Compound; Space group; Theory; Vibrational free energy (600 K) [meV/atom]
NaSrHO2; P-1; ML-r²SCAN; -32
Cu2CrGe; Fm-3m; ML-r²SCAN; -168
BaSrNi2O6; P-6m2; ML-r2SCAN+U; -52
Cu3O2F5; Immm; ML-r2SCAN+U; -75
Cs2SiLi2; Cmcm; ML-r2SCAN+rVV10; -197
CsTi2Cu3Bi2O8; Cmc21; ML-r2SCAN+U; -103
Ca3C3N; P63/mmc; ML-r2SCAN+rVV10; -47
AuGaTeS; Pna21; ML-r2SCAN+rVV10; -201